Estimated by a model fitted to DFT

compound & functional & interfacial work of separation [J m⁻²] \\
\hline
Co₂AlSi₂(01-11) (P-3m1)/Ru₅Si₃(110) (Pbam) & surrogate r2SCAN+rVV10 & 4.55 \\